# Machine-learning estimates for real and hypothetical materials

When a C5H5NOS(100) slab (No. 33) (from the bulk band edges) is calculated with ML-HSE06, the ionization potential is 5.91 eV.
When a Bi2 Cd1 O4(110) slab (No. 15) (from the bulk band edges) is calculated with ML-HSE06, the ionization potential is 5.98 eV.
When a Mn1 O4 Se1(100) slab (No. 62) (from the bulk band edges) is calculated with ML-r2SCAN+U, the ionization potential is 7.75 eV.
When a Br3 I2 Rb4 Te2 Tl5(001) slab (No. 140) (from the bulk band edges) is calculated with ML-HSE06, the ionization potential is 4.58 eV.